# Output of a DFT surrogate for materials that may not exist (not first-principles results)

Sc2CdN4O8 (Fd-3m, #227)
functional: ML-r²SCAN
mean lattice thermal conductivity with one isotope of each element at 300 K by the Boltzmann equation in r2SCAN: 2.10 W/(m K)

GaN(000-1)/NbH2 interface
functional: ML-r²SCAN with HSE06 band edges
remark: this method failed a lab check
electron barrier: 1.14 eV

Y13In11RhAu2 (P21/m)
functional: ML-r²SCAN
plasma frequency: 2.13 eV

C17H18O3 (P-1, #2), O vacancy (Vac_O) diffusion, ion charge: -2, path: the easiest
functional: ML-HSE06 on a learned potential's paths
migration barrier: 1.16 eV

Hf5Ge3 (P63/mcm)
functional: ML-r²SCAN
remark: without LO-TO splitting
highest zone-center phonon: 259 cm-1

junction between KSb0.25Nb0.75O3 and KSb0.5Ta0.5O3 on a (001) SrZr0.75Hf0.25O3 substrate
functional: an ML model of a dielectric-dependent hybrid + spin-orbit coupling
remark: this method failed a lab check
electron barrier from the first layer into the second: 1.12 eV

LuTiO3 (100) (Pnma, #62)
functional: ML-RPBE
adsorption energy of COOH by RPBE: -1.75 eV

NiAl2Te4 (R-3m)
functional: ML-r²SCAN+rVV10
bulk modulus: 31.3 GPa

Y2SiO5 (Pnnm, #58), native O interstitial (O_i)
functional: ML-r²SCAN with HSE06 band edges
remark: further charges may be stable
transition level above valence band (0/-1): 2.35 eV

Sr5HfTi4O15 (P4/mmm)
functional: ML-HSE
estimated band gap: 3.39 eV

Na2AlNbO5 (Cc, #9)
functional: ML-r²SCAN
static dielectric constant: 23.0

a-GePTe (atomic ratio Ge:P:Te = 22:41:37)
functional: ML-r²SCAN with HSE06's shift
remark: a learned potential made the glass; this method failed a lab check
estimated Tauc gap: 0.48 eV

Pa4O9(O2) (P1, #1)
functional: ML-r²SCAN
shear modulus: 55 GPa

Ir(111) on LaGaO3(120) (orthorhombic perovskite structure)
functional: ML-r²SCAN+rVV10 with HSE06 band edges
electron barrier: 2.86 eV

PuPtSi2 (Cmcm, #63), Si–Pt antisite pair, charge: 0
functional: ML-r²SCAN
energy to exchange two nearby atoms: 1.13 eV

amorphous Si8Sb68Te24
functional: ML-r²SCAN with HSE06's shift
remark: a learned potential made the glass; this method failed a lab check
estimated Tauc gap: 0.30 eV

Co13Al2 (P-1)
functional: ML-r²SCAN
estimated band gap: 0.00 eV

Li15Au4 (110) (I-43d, #220)
functional: ML-r²SCAN
work function: 2.92 eV

LaTiSbO6 (Cm)
functional: ML-r²SCAN
formation energy: -2.82 eV/atom

Tl2BiSbO4 (0001) (P3m1, #156)
functional: ML-r²SCAN+rVV10
ionization potential: 4.74 eV

N-terminated diamond(111)/ScNi2Ga interface
functional: ML-r²SCAN
interface energy: 4.02 J/m²

BaAu2Ga (100) (Pnma, #62)
functional: ML-r²SCAN
work function: 2.69 eV

Rb4GeS4 (P2_1/c, #14)
functional: ML-r²SCAN
electron effective mass: 0.44 m_e

P42/mnm MgF2(100) on C2/c LuNbO4(110)
functional: ML-r²SCAN+rVV10 with HSE06 band edges
valence offset (film less substrate): -3.56 eV